Sr2YCu2MnO7 (R3m, #160); ML-r2SCAN+U, with HSE06's ε∞; static dielectric constant 16.9
C8H14Cl2B2O2Pd (P-1, #2); ML-r2SCAN+rVV10; hole mass 13.9 m_e